Approximate values: calculated results with some random noise added.

The entry for substitutional Be on the Al or Ga site at the AlAs/GaAs(001) heterointerface (0.78·10¹⁴ at./cm²) records the approximate r2SCAN meta-GGA segregation energy from bulk GaAs as about 0.1 eV.
Density functional theory with approximate HSE06 hybrid DFT puts the migration energy (E_m) for three-dimensional transport for Li migration by the interstitial mechanism in AlAs (F-43m, zinc-blende, charge +1) at about 0.4 eV.
The approximate HSE06 hybrid DFT prediction for the trap depth E_c − E_t (+1/-1) of the Li–vacancy complex (LiZn–VSe) in zinc-blende ZnSe (#216) is about 0.93 eV.
The approximate r2SCAN meta-GGA number for the solute-vacancy binding energy (positive = attractive) of Rh-vacancy-assisted migration of Rh-site Ge in fcc rhodium (#225) is 0.18 eV.
